Surrogate-model predictions

Calculations on a nearest-neighbor Niᵢ–Zn_In pair in c-In₂O₃ with ML-DFT-HSE06 (remark: shallow levels aren't counted) yield a (0/+1) defect level below the bottom of the conduction band of 0.01 eV.